| formula | symmetry | case | functional | remark | result |
|---|---|---|---|---|---|
| Mo(111)–1L-GeS interface | - | - | ML-r2SCAN+rVV10 with HSE06 band edges | this method failed a lab check | n-type Schottky barrier height 1.08 eV |
| yttrium oxide (Y₂O₃) | P2₁/m, No. 11 | (001)-oriented surface | ML-r2SCAN+rVV10 | - | ionization potential 6.32 eV |
| amorphous SiO2/HfO2 with an oxide layer of 75% Mg and 25% Pm | - | - | ML-r²SCAN | a learned potential made the glass; this method failed a lab check; the HfO2 is largely crystalline | threshold voltage shift ΔVth -0.413 V |
| aluminum praseodymium zirconium oxide (AlPrZr₂O₇) | Imma, No. 74 | neutral missing praseodymium atom, Pr-rich regime | ML-r²SCAN | - | formation enthalpy 12.90 eV |
| NaGeTe₂ | P2/c, No. 13 | (110)-oriented surface, from the bulk band edges | ML-r2SCAN+rVV10 | - | ionization potential 4.63 eV |
| holmium manganese sulfide (Ho₄MnS₇) | C2/m, No. 12 | - | ML-r²SCAN | - | incompressibility 78 GPa |
| amorphous SiO₂/HfO₂ stack with an oxide layer whose cations are 50% europium and 50% lanthanum | - | - | ML-r²SCAN | a learned potential made the glass; this method failed a lab check; the HfO2 is largely crystalline | threshold voltage shift ΔVth -0.547 V |
| VPt₂/AlP(110) | - | - | ML-r²SCAN | - | interface energy E_int 0.64 J/m2 |
| film of crystalline Zr₃TaC₄ on ZrO₂, with 4.5 O/nm² at the interface | - | - | ML-r²SCAN | a learned potential made the glass; this method failed a lab check | effective metal work function 3.53 eV |
| film of TlZr on HfSiO₄ | - | - | ML-r²SCAN | a learned potential made the glass; this method failed a lab check | effective metal work function 4.05 eV |
| ZrSiTe–1L-Bi₂Te₃ interface | - | - | ML-r2SCAN+rVV10 with HSE06 band edges | this method failed a lab check | n-type Schottky barrier height -0.11 eV |
| Ca-Ni-Au compound Ca₄Ni₃Au | C222₁, No. 20 | - | ML-r²SCAN | - | plasma energy ħω_p 2.76 eV |
| Pd-Cu-Sr compound Pd₄Cu₃Sr₂ | I4/mmm, No. 139 | (110)-oriented surface | ML-r²SCAN | - | surface formation energy 1.08 J/m2 |
| InGaP₂(112) [zincblende (110)]/Pb₂O₃(101̄) heterojunction | - | - | ML-r2SCAN+rVV10 with HSE06 band edges | - | valence band lineup (InGaP₂ measured from Pb₂O₃) 1.04 eV |
| strontium arsenide (SrAs₃) | Pm3̄m, No. 221 | - | ML-PBEsol | - | incompressibility 61 GPa |
| NH₄TiOF₃ | Pma2, No. 28 | - | ML-r2SCAN+rVV10 | - | effective mass of a hole (m*h) 2.90 m0 |
| ordered MgHf₀.₅Ti₀.₅N₂ | P2/m, No. 10 | - | ML-r²SCAN | - | rigidity modulus 155 GPa |
| Mo3Ga2 | P321 | (0001) surface | ML-r²SCAN | - | surface formation energy 2.07 J/m2 |
| amorphous Zn15Sb6Te79 | - | - | ML-r2SCAN+rVV10 | a learned potential made the glass | density 5.67 g/cm³ |
| calcium tin sulfide (CaSnS₃) | Pnma, No. 62 | arsenic substitutional on sulfur | ML-r2SCAN with HSE06 band edges | further charges may be stable | (0/-1) acceptor level above the valence band 1.01 eV |
| YSnO2N | Cm | (001) surface | ML-r²SCAN | - | E_ads(O) from r2SCAN 1.68 eV |
| Pr3Co4Si4 | Immm | neutral Pr vacancy, Pr-rich | ML-r²SCAN | - | formation enthalpy 3.82 eV |
| Gd₄GeW₂O₁₄ | I4₁/acd, No. 142 | - | ML-r2SCAN and HSE06 | - | high-frequency dielectric constant 4.16 |
| KMgF₃(110)/YCrO₃(001) heterojunction | - | - | ML-r2SCAN+rVV10 with HSE06 band edges | - | valence band lineup (KMgF₃ measured from YCrO₃) -4.57 eV |
| a-NbLaHfOxNy (Nb:La:Hf = 79:12:9, O:N = 61:39) | - | - | ML-r2SCAN+rVV10 | a learned potential made the glass | formation energy per atom -2.36 eV per atom |
| Nb-Zn-Al compound Nb₂Zn₃Al₃ | Pmmm, No. 47 | - | ML-r²SCAN | - | rigidity modulus 91 GPa |
| β-Ga₁.₇₅In₀.₂₅O₃/β-Ga₁.₂₅Al₀.₇₅O₃ heterojunction grown on β-Al₀.₇₅In₀.₅Ga₀.₇₅O₃(010) | - | - | an ML model of a dielectric-dependent hybrid + spin-orbit coupling | this method failed a lab check | conduction band lineup (β-Al₀.₇₅Ga₁.₂₅O₃ measured from β-In₀.₂₅Ga₁.₇₅O₃) 0.91 eV |
| Ni₂FeO₅As | Pbam, No. 55 | (201)-oriented surface | ML-r2SCAN+U | - | surface formation energy 1.02 J/m2 |
| Pd-Ta-Al compound Pd₂TaAl | Fm3̄m, No. 225 | neutral missing palladium atom, Pd-rich regime | ML-r²SCAN | - | formation enthalpy 1.32 eV |
| MoSeCl₃ | C2/c, No. 15 | - | ML-r2SCAN+U+rVV10 | - | electron band mass 4.5 m0 |
| cesium potassium niobium telluride (CsK₂NbTe₄) | I4̄2m, No. 121 | - | ML-r2SCAN+rVV10 | - | electron band mass 0.87 m0 |
| Sr(111) on Ti-ended Ti3SiC2(0001) (312 MAX structure) | - | - | ML-r2SCAN+rVV10 | this method failed a lab check | interfacial work of separation 1.96 J/m2 |